Output of a DFT surrogate for materials that may not exist.

At the ML-r2SCAN with HSE06 band edges level, a native Zr interstitial in monoclinic Cd2Zr3O8 in C2/m, No. 12 (remark: further charges may be stable) shows a transition level below conduction band (+1/0) of 0.33 eV.